formula; functional; density ρ [g/cm^3]
amorphous (SiO2)0.753(SrO)0.216(Sc2O3)0.031; an ML model of a learned potential; 2.81
amorphous Al41Ta39Ge20 oxide; an ML model of a learned potential; 4.93
amorphous Si50Ta35La15 oxynitride with 40% N; an ML model of a learned potential; 5.42
amorphous Si58Mg38Ti4 oxynitride with 26% N; an ML model of a learned potential; 2.73
amorphous (SiO2)0.559(Ta2O5)0.242(SrO)0.199; an ML model of a learned potential; 4.72
amorphous Si70Y30 oxynitride with 11% N; an ML model of a learned potential; 3.26
amorphous As46Ge10Te37Ga7; an ML model of a learned potential; 5.09
amorphous Ta12Ge39S49; an ML model of a learned potential; 4.01
amorphous (Al2O3)0.408(SiO2)0.324(TiO2)0.268; an ML model of a learned potential; 2.92
amorphous Ge6Si6Se67Te21; an ML model of a learned potential; 4.32
amorphous Ga4Sb32Se21S43; an ML model of a learned potential; 4.37
amorphous Si97Sc3 oxynitride with 8% N; an ML model of a learned potential; 2.31
amorphous (TiO2)0.48(SiO2)0.377(La2O3)0.143; an ML model of a learned potential; 4.25
amorphous Si93La7 oxynitride with 25% N; an ML model of a learned potential; 2.80
amorphous As68Ta17Sc15 oxide; an ML model of a learned potential; 4.28
amorphous (SiO2)0.529(Y2O3)0.176(Sc2O3)0.154(Al2O3)0.14; an ML model of a learned potential; 3.47
amorphous Ga18Ge30As10Te12Se30; an ML model of a learned potential; 4.88
amorphous Ge16Sb18As66; an ML model of a learned potential; 5.04
amorphous Sb61La29Y10 oxynitride with 9% N; an ML model of a learned potential; 5.29
amorphous Si56Sc32Mg12 oxide; an ML model of a learned potential; 2.77
amorphous Si83Ti17 oxide; an ML model of a learned potential; 2.31
amorphous Mg15As10Se75; an ML model of a learned potential; 4.01
amorphous Ge36Te38Se26; an ML model of a learned potential; 4.87
amorphous Si23Se77; an ML model of a learned potential; 3.35
amorphous Sr47Al32Si21 oxide; an ML model of a learned potential; 3.60
amorphous Si46V37Y17 oxide; an ML model of a learned potential; 3.30
amorphous Ge20Sb19Se61; an ML model of a learned potential; 4.63
amorphous (Y2O3)0.305(SiO2)0.473(Al2O3)0.221; an ML model of a learned potential; 3.73
amorphous As36Ge24S35Te5; an ML model of a learned potential; 3.78
amorphous Al0.54Si0.46O1.459N0.18; an ML model of a learned potential; 2.65
amorphous Si12Se88; an ML model of a learned potential; 3.73
amorphous (SiO2)0.667(Al2O3)0.149(MgO)0.184; an ML model of a learned potential; 2.43